Ba$_4$Sr$_2$Pd (001) (C2/m) by ML-r2SCAN → surface energy 0.3 J/m2
In$_{0.9375}$Ga$_{0.0625}$As$_{0.75}$P$_{0.25}$–Zn$_{0.4375}$Cd$_{0.3125}$Mg$_{0.25}$S$_{0.125}$Se$_{0.875}$ heterointerface on a (001) AlAs substrate by ML-HSE06+SOC (remark: this method failed a lab check) → electron barrier from the first layer into the second layer 0.5 eV
Sn$_2$CaTe$_3$ (Cmc2$_1$), temperature: 300 by ML-r2SCAN+rVV10 → average lattice thermal conductivity κ$_L$ at 300 K without isotope scattering (Boltzmann transport equation, r2SCAN) 0.7 W/mK
β-Al0.75In0.25GaO3/β-Al1.5Ga0.5O3 on β-Ga2O3(010) by an ML model of a dielectric-dependent hybrid+SOC (remark: this method failed a lab check) → hole barrier from the first layer into the second layer 0.1 eV
tetragonal PdHg(111) grown on tetragonal Ba$_2$ZrO$_4$(001), lattice match 2 by ML-r2SCAN+rVV10 (remark: this method failed a lab check) → W$_{sep}$ 0.9 J/m2
CuBO$_2$ (I$\bar{4}$2d), N at the O position by ML-HSE06 (remark: further charges may be stable) → (−1/0) level relative to the valence band maximum 1.4 eV
Er$_3$Fe$_4$La$_4$ (Immm) by ML-r2SCAN → plasma energy ħω_p 1.8 eV
amorphous HfSiO$_4$ with a crystalline TaN metal gate by ML-r2SCAN (remark: a learned potential made the glass; this method failed a lab check) → gate electrode EWF 5.0 eV
Y5Al3Si3O18 (C2/m), (131) surface by ML-r2SCAN → surface energy 1.4 J/m2
Ga/In-doped SiO$_2$ glass (10 cation % Ga and 10 cation % In) by ML-r2SCAN+rVV10 (remark: a learned potential made the glass) → E 65 GPa
Zn$_2$Si$_2$As$_3$P (C2), P vacancy defect by ML-HSE06 (remark: further charges may be stable) → (0/+1) level relative to the valence band maximum 0.7 eV
VAs$_2$ (001) (C2/m) by ML-r2SCAN → surface energy 1.3 J/m2